Approximate values from a learned model for known or invented materials (not first-principles results).

Within ML-r²SCAN with HSE06's shift, amorphous Sr0.71Zr0.14Al0.11Sc0.04Ox (remark: a learned potential made the glass; this method failed a lab check) is found to have a predicted Tauc gap of 4.58 eV.